Estimated by a model fitted to DFT

* 4H-SiC, Li interstitial directly beside F substituting for C: ML-HSE06 binding energy (positive if they attract) (between neutral defects) 2.32 eV
* polar orthorhombic HfO2 in Pca21, substitutional N on the O site in the first coordination shell of the Mn interstitial: surrogate HSE06 (remark: shallow levels aren't counted) -1/-2 level, VBM-referenced 4.8 eV